Read every value below as a machine-learned estimate of what the stated method would give, not as a calculation or measurement. Some random noise has been added.

According to ML-estimated r2SCAN+rVV10, the work of separation (relaxed separated slabs minus the joined interface, per unit area, with the impurity on its preferred side) for W(110) in contact with rock salt-type MgO(001) across an interface containing an amount of B equivalent to 1 ML (remark: this method failed a lab check: a work of adhesion's change between two substrates) equals 0.8 J/m2.
This section concerns Ru(0001) on YF3(001) (β-YF3 structure) with F at 10.3 atoms per nm² where the two meet (remark: this method failed a lab check: a work of adhesion's change between two substrates), whose relaxed adhesion energy (work per area to split the interface, minimized over which surface keeps the impurity) in ML-estimated r2SCAN+rVV10 is 0.8 J/m².
Within ML-estimated r2SCAN, the film-substrate work of separation (including relaxation, with the impurity remaining on the surface where it is more stable) for the Cu(111)/α-cristobalite-type SiO2(101) interface after the addition of C at a coverage of 1/3 ML (remark: not checked against measurements) comes to 0.0 J/m².
Checked the ML-estimated r2SCAN+rVV10 relaxed work of separation (cost per unit area of detaching the film, with the impurity on the more favourable face) for Ni(001)/baddeleyite-type ZrO2(-111) with H at an areal density of 6.8 nm^-2 between film and substrate (remark: this method failed a lab check: a work of adhesion's change between two substrates) and got 1.0 J/m2.
The ML-estimated r2SCAN value of the relaxed separation work for an overlayer of In(101) on LiNbO3(11-20) (lithium niobate structure) with 8.6 S atoms per square nanometre at the buried interface (remark: not checked against measurements) is 0.5 J/m².
